Estimated by a model fitted to DFT

Formula	Theory	Remark	Ideal work of separation (W$_{sep}$) [J/m2]
SmRh(100)/PbCl$_2$(100)	ML-estimated r²SCAN+rVV10	this method failed a lab check: work of separation	1.81
Ag(111)/B$_{13}$C$_2$(01$\bar{1}$2)	ML-estimated r²SCAN+rVV10	-	2.34
Cu$_3$Au(100)/SrS(100)	ML-estimated r²SCAN+rVV10	this method failed a lab check: work of separation	1.06
Ni$_3$B(011)/Ta$_2$GaC(0001)	ML-estimated r²SCAN+rVV10	-	5.36
MoB$_2$(10$\bar{1}$4)/MgAg(111)	ML-estimated r²SCAN+rVV10	-	2.25
AgCd$_2$GaS$_4$(100)/CoF$_2$(100)	ML-estimated r²SCAN+rVV10	-	0.57
TiRu(111)/Tb(10$\bar{1}$1)	ML-estimated r²SCAN+rVV10	-	3.94
HfSe$_3$(10$\bar{1}$)/InI(010)	ML-estimated r²SCAN+rVV10	-	0.36